Estimates for ideal, clean interfaces

hexagonal MoS₂(0001)/orthorhombic Sc₂Te₃(001) stack
functional: ML-predicted r2SCAN+rVV10
ideal work of separation (W_sep): 0.26 J m⁻²

tetragonal Ta₂Si(112)/α-Pa(101) stack
functional: ML-predicted r2SCAN+rVV10
ideal work of separation (W_sep): 4.12 J m⁻²

P63/mmc Co(0001) on P63/m LaBr3(10-10)
functional: ML-predicted r2SCAN+rVV10
remark: this method failed a lab check: work of separation
ideal work of separation (W_sep): 0.5 J m⁻²

tetragonal Cu₂ZnGeS₄(001)/rhombohedral MoS₂(0001) stack
functional: ML-predicted r2SCAN+rVV10
ideal work of separation (W_sep): 0.37 J m⁻²

cubic RuGe(110)/cubic SrF₂(110) stack
functional: ML-predicted r2SCAN+rVV10
ideal work of separation (W_sep): 0.4 J m⁻²

P63/mmc Ru(0001) on I222 Ag2BaSnS4(001)
functional: ML-predicted r2SCAN+rVV10
remark: this method failed a lab check: work of separation
ideal work of separation (W_sep): 2.29 J m⁻²

tetragonal Mo₂B(001)/cubic RuAl(100) stack
functional: ML-predicted r2SCAN+rVV10
ideal work of separation (W_sep): 6.28 J m⁻²

cubic LaS(100)/WC-type MoP(10-11) stack
functional: ML-predicted r2SCAN+rVV10
ideal work of separation (W_sep): 2.45 J m⁻²

trigonal MgI₂(01-11)/trigonal SrMg₂Sb₂(0001) stack
functional: ML-predicted r2SCAN+rVV10
ideal work of separation (W_sep): 0.41 J m⁻²

hexagonal SrAgP(0001)/cubic PbS(111) stack
functional: ML-predicted r2SCAN+rVV10
ideal work of separation (W_sep): 2.06 J m⁻²

Fm-3m ScAs(100) on P63/mmc V2AlC(0001)
functional: ML-predicted r2SCAN+rVV10
ideal work of separation (W_sep): 3.04 J m⁻²

orthorhombic NiSi(001)/cubic CeO₂(111) stack
functional: ML-predicted r2SCAN+rVV10
remark: this method failed a lab check: work of separation
ideal work of separation (W_sep): 2.05 J m⁻²